Estimated by a model fitted to DFT

## bixbyite In2O3 [Ia-3], interstitial Na atom immediately neighbouring an empty O lattice site
ML-HSE06 results
remark: shallow levels aren't counted
+2/+1 level relative to the VBM: 2.27 eV

## beta-Ga2O3 [C2/m], substitutional P on the O sublattice beside Mg substituting for Ga
ML-estimated HSE06 results
remark: shallow levels aren't counted
+2/0 level, VBM-referenced: 2.44 eV

## monoclinic ZrO2 [P21/c], W-on-Zr substitution as a nearest neighbour of the Al_Zr substitutional defect
estimated HSE06 results
remark: shallow levels aren't counted
E(0/-1) − E_VBM: 3.8 eV

## hafnon (HfSiO4), Ge on the Si sublattice as a nearest neighbour of C on the Hf sublattice
surrogate HSE06 results
remark: shallow levels aren't counted
thermodynamic -4/-6 level above the valence band: 6.95 eV